These calculated values have been blurred a little, so none is exact

When the N_i-N_i complex in monoclinic HfO2 is calculated with approximate HSE06, the transition level above valence band (+4/+2) is 1.06 eV.